Calculated results with some random noise added

We ran approximate HSE06 on the nearest-neighbour pair of P on the C sublattice and Al at a site normally held by C in C (Fd-3m) and found that its binding energy (positive if they attract) (Al_C(-1) + P_C(+1) → Al_C–P_C(0)) is -0.17 eV. When one H atom in an interstitial position next to P substituting for Si in 3C-SiC is calculated with approximate HSE06, the pair binding energy for a Fermi level at mid-gap is -0.31 eV. We ran approximate HSE06 on La on Al moving with a neighbouring V_Al [-3] in Al2O3 (R-3c) (corundum) (remark: The lowest form has the vacancy as far from the guest as the definition allows, so they may repel, and be kept together only by the definition) and found that its migration enthalpy (in all three dimensions) is 2.71 eV. When the P_Se-P_Se complex in 2H-WSe2 is calculated with approximate HSE06 (remark: P_Se–P_Se(0) has its parts in two layers), the neutral-state association energy is 0.13 eV. We ran approximate HSE06 on a complex of a missing Ti atom and interstitial H in anatase TiO2 (remark: the host may rearrange around v_Ti–H_i(+1); the host may rearrange around v_Ti(0)) and found that its binding energy (positive if they attract) (v_Ti(0) + H_i(+1) → v_Ti–H_i(+1)) is 0.77 eV. We ran approximate HSE06 on a nearest-neighbor pair of tungsten at a hafnium site and carbon at an oxygen site in Hf0.5Zr0.5O2 in hafnia's polar orthorhombic form, with Hf and Zr in alternate (001) planes and found that its transition level above valence band (0/-1) is 4.24 eV. When fluorine substituting for oxygen paired with a hydrogen interstitial in α-quartz SiO2 (P3221) is calculated with approximate HSE06, the ε(+2/0) above the valence band maximum is 3.61 eV. When Si substituting for Ga directly beside one N atom in place of a host As atom in zinc-blende GaAs (F-43m) is calculated with approximate HSE06, the binding energy (positive if they attract) (Fermi level at the valence band's top) is 0.2 eV. When N on the O sublattice next to substitutional Ti on the Zr site in monoclinic ZrO2 is calculated with approximate HSE06, the association energy for N_O(+2) + Ti_Zr(0) → N_O–Ti_Zr(+2) is 0.91 eV. When Mn substituting for Ga next to a N interstitial in wurtzite GaN is calculated with approximate HSE06, the Fermi-level-dependent binding energy at the conduction band's bottom is 0.76 eV. When C at a site normally held by Si directly beside Ti at a site normally held by Si in β-Si3N4 is calculated with approximate HSE06, the fixed-charge binding energy (q = -1) is 0.87 eV. We ran approximate HSE06 on a single H interstitial directly beside interstitial H in cubic Sc2O3 (Ia-3) and found that its binding energy with pair and constituents neutral is 3.69 eV. When Ca-site Ti with an adjacent Ca vacancy [0] in CaF2 (fluorite-type) is calculated with approximate HSE06, the kinetic barrier to long-range diffusion (in all three dimensions) is 1.6 eV. We ran approximate HSE06 on a complex of a Mg atom occupying a Hf site and a Ta_Hf substitution in polar orthorhombic HfO2 (remark: some electrons of Mg_Hf–Ta_Hf(-7) may be the host's own; Mg_Hf–Ta_Hf(-7) may not be converged; some electrons of Ta_Hf(-5) may be the host's own; Ta_Hf(-5) may not be converged) and found that its binding energy of the -7 complex is -1.42 eV. When the Au_Si substitutional defect immediately neighbouring a single Bi atom replacing Si in diamond cubic Si is calculated with approximate HSE06, the position of the +1/0 level above the VBM is 0.58 eV. We ran approximate HSE06 on a single H interstitial directly beside the V_N defect in sinoite (Si2N2O) (remark: v_N–H_i(+4) may not be converged; v_N–H_i can rearrange into a lower defect; at or just beyond a band edge in HSE06) and found that its ε(+4/+2) above the valence band maximum is -0.35 eV. We ran approximate HSE06 on the first-neighbour pair formed by the Mg-on-B substitution and one O atom in place of a host N atom in h-BN (P63/mmc) and found that its position of the 0/-1 level above the VBM is 5.4 eV. When the N_O-V_In complex in InGaZnO4 (P2/m) (an ordered alloy) is calculated with approximate HSE06 (remark: N_O–v_In(+4) may not be converged; N_O–v_In(+2) may not be converged), the +4/+2 ionization level above the VBM is 0.86 eV. We ran approximate HSE06 on a complex of a vacant O site and a H_i interstitial in rhombohedral perovskite LaAlO3 (remark: the atom fills the vacancy) and found that its binding energy (positive if they attract) (between neutral defects) is 3.31 eV. We ran approximate r2SCAN on Br_int, q = -1 in SiGe, ordered as zinc blende (the real alloy is random) and found that its migration barrier (in all three dimensions) is 1.11 eV. We ran approximate HSE06 on the N interstitial as a nearest neighbour of Zr at a site normally held by Al in wurtzite AlN and found that its binding energy (positive if they attract) (between neutral defects) is 3.7 eV. We ran approximate HSE06 on a complex of substitutional silver on the zinc sublattice and sodium at a zinc site in wurtzite ZnO and found that its location of ε(0/-1) above the valence band edge is 0.73 eV. When substitutional Li on the Mg site paired with one Sc atom in place of a host Mg atom at nearest-neighbour distance in MgO (Fm-3m) is calculated with approximate HSE06, the complex binding energy with E_F at the valence band's top is 0.16 eV. When As substituting for B in cubic BAs (F-43m) is calculated with approximate HSE06, the transition level above valence band (+2/+1) is 0.68 eV.